{"formula": "potassium silver zirconium sulfide (K2Ag2ZrS4)", "sg": "#12", "xc": "ML-hybrid DFT (HSE06)", "estimated band gap [eV]": 1.2}
{"formula": "NdYbTe3", "sg": "Cmcm", "xc": "ML-hybrid DFT (HSE06)", "remark": "4f levels left out", "estimated band gap [eV]": 0.2}
{"formula": "sodium indium copper oxide (Na2InCuO4)", "sg": "#1", "xc": "ML-hybrid DFT (HSE06)", "estimated band gap [eV]": 2.0}
{"formula": "gadolinium lead oxide (Gd2PbO5)", "sg": "#14", "xc": "ML-hybrid DFT (HSE06)", "estimated band gap [eV]": 2.7}
{"formula": "Nb4C2BiS", "sg": "#187", "xc": "ML-hybrid DFT (HSE06)", "estimated band gap [eV]": 0.0}
{"formula": "Be5Mg4(SbO4)6", "sg": "#98", "xc": "ML-hybrid DFT (HSE06)", "estimated band gap [eV]": 4.4}
{"formula": "SnTe2", "sg": "P63mc", "xc": "ML-hybrid DFT (HSE06)", "estimated band gap [eV]": 0.0}
{"formula": "SrYMnSe4", "sg": "P21/m", "xc": "ML-hybrid DFT (HSE06)", "estimated band gap [eV]": 0.0}
{"formula": "Y4Tl2Cr3GaS9", "sg": "#38", "xc": "ML-hybrid DFT (HSE06)", "estimated band gap [eV]": 0.0}
{"formula": "BaSr3BeSi19B3", "sg": "P1", "xc": "ML-hybrid DFT (HSE06)", "estimated band gap [eV]": 0.1}
{"formula": "scandium tantalum oxide (ScTaO4)", "sg": "#119", "xc": "ML-hybrid DFT (HSE06)", "estimated band gap [eV]": 4.3}
{"formula": "SiC2N2O6F6", "sg": "P-3m1", "xc": "ML-hybrid DFT (HSE06)", "estimated band gap [eV]": 4.7}
{"formula": "Ta7As2S14", "sg": "#178", "xc": "ML-hybrid DFT (HSE06)", "estimated band gap [eV]": 0.0}
{"formula": "CuSeF6", "sg": "#12", "xc": "ML-hybrid DFT (HSE06)", "estimated band gap [eV]": 2.6}
{"formula": "KLa12Sn2VO24", "sg": "#146", "xc": "ML-hybrid DFT (HSE06)", "estimated band gap [eV]": 2.8}
{"formula": "strontium yttrium ruthenium oxide (Sr2YRuO6)", "sg": "#225", "xc": "ML-hybrid DFT (HSE06)", "estimated band gap [eV]": 2.1}
{"formula": "Tl6CdB6TeSe21", "sg": "#14", "xc": "ML-hybrid DFT (HSE06)", "estimated band gap [eV]": 1.9}
{"formula": "Li2Ti3Pt2AuGa3", "sg": "#119", "xc": "ML-GW (G0W0@r2SCAN)", "estimated band gap [eV]": 1.1}
{"formula": "K2Zn3SiP4", "sg": "Ibam", "xc": "ML-hybrid DFT (HSE06)", "estimated band gap [eV]": 1.5}
{"formula": "CaC2O5", "sg": "#166", "xc": "ML-hybrid DFT (HSE06)", "estimated band gap [eV]": 6.8}
{"formula": "beryllium zinc oxide (BeZn2O9)", "sg": "#114", "xc": "ML-GW (G0W0@r2SCAN)", "estimated band gap [eV]": 5.1}
{"formula": "aluminum gallium carbide (Al3GaC3)", "sg": "#194", "xc": "ML-hybrid DFT (HSE06)", "estimated band gap [eV]": 1.9}
{"formula": "Ba2Sn3BiPb", "sg": "Cmc21", "xc": "ML-hybrid DFT (HSE06)", "estimated band gap [eV]": 0.0}
{"formula": "Ga2GeTe4", "sg": "#97", "xc": "ML-hybrid DFT (HSE06)", "estimated band gap [eV]": 0.8}
{"formula": "FrK2Ba3P9O27", "sg": "#2", "xc": "ML-hybrid DFT (HSE06)", "estimated band gap [eV]": 7.1}
{"formula": "Mg3BaSe4", "sg": "Fddd", "xc": "ML-DD-r2SCANH with spin-orbit coupling", "estimated band gap [eV]": 3.7}
{"formula": "bismuth aluminum oxide (BiAl3O6)", "sg": "#51", "xc": "ML-hybrid DFT (HSE06)", "estimated band gap [eV]": 4.1}
{"formula": "Co2SeS3", "sg": "#12", "xc": "ML-hybrid DFT (HSE06)", "estimated band gap [eV]": 0.0}
{"formula": "Ca3BiSbO8", "sg": "Imma", "xc": "ML-G0W0@HSE06 with spin-orbit coupling", "estimated band gap [eV]": 3.5}
{"formula": "barium manganese chromium sulfide (BaMnCr8S14)", "sg": "#14", "xc": "ML-hybrid DFT (HSE06)", "estimated band gap [eV]": 1.7}
{"formula": "CrTeO4", "sg": "#52", "xc": "ML-hybrid DFT (HSE06)", "estimated band gap [eV]": 2.3}
{"formula": "Bi2AlSe4Br", "sg": "#12", "xc": "ML-hybrid DFT (HSE06)", "estimated band gap [eV]": 1.9}